InAsP (P content 93.75%)/In0.625Al0.3125Ga0.0625As0.75P0.25 heterostructure on a (001) AlP0.4375Sb0.5625 substrate by ML-HSE06+SOC (remark: this method failed a lab check) -> hole barrier from the first layer into the second -0.15 eV
GaAsSb (Sb content 50%)/Zn0.3125Cd0.375Mg0.3125S0.6875Se0.3125 heterostructure on a (001) InP substrate by ML-HSE06+SOC (remark: this method failed a lab check) -> hole barrier from the first layer into the second 1.78 eV
Hg0.5Cd0.5S/GaSb on InAs(001) by ML-HSE06+SOC (remark: this method failed a lab check) -> hole barrier from the first layer into the second -1.30 eV
GaSb/InGaP (In content 87.5%) heterostructure on a (001) InP substrate by ML-HSE06+SOC (remark: this method failed a lab check) -> hole barrier from the first layer into the second 1.22 eV